Surrogate-model predictions (not first-principles results)

47.9ZrO2·19.8Al2O3·32.3HfO2 glass was studied in ML-r2SCAN meta-GGA (remark: a learned potential made the glass), where its static dielectric constant equals 18.